## CaHfO3/SrZr0.5Ge0.5O3 on K0.5Na0.5NbO3(001)
an ML model of a dielectric-dependent hybrid with spin–orbit coupling results
remark: this method failed a lab check
hole barrier from the first layer into the second: 0.0 eV

## Ta9Be4V4(31-3) in C2/m, monoclinic
ML-r2SCAN meta-GGA results
work function: 4.5 eV

## Sn4P3(100) in Cmmm, orthorhombic
ML-r2SCAN+rVV10 results
surface energy: 0.5 J/m2

## CaRuSb2Te6 in Pmn21
ML-r2SCAN meta-GGA results
formation energy: -0.5 eV/atom

## Ba6AlBi2 in P-62m, hexagonal
ML-r2SCAN meta-GGA results
predicted band gap: 0.0 eV

## Ce3Mg3FeSi2 in Pmmn, orthorhombic
ML-r2SCAN meta-GGA results
formation energy: -0.3 eV/atom

## Ga0.125In0.875As/InP0.5625As0.4375 heterostructure, strained to In0.375Al0.625As (001)
ML-HSE06 with spin–orbit coupling results
remark: this method failed a lab check
electron barrier from the first layer into the second: 0.3 eV

## TlSrTeBr in R3m, rhombohedral
ML-r2SCAN and r2SCAN+rVV10 results
static dielectric constant: 12